Learned estimates of DFT results for materials that may not exist (not calculations):

Formula, Space group, Theory, Plasma energy in r2SCAN [eV]
Li₆Zn₂Ge, P-3m1, ML-r²SCAN, 5.41